Recall that the ML-estimated elastic constant C44 of YbTlS2 is 29.0 gigapascals.
Specification: ML-estimated elastic constant C44 of Zr3Co3B2Pd10, 46.1 GPa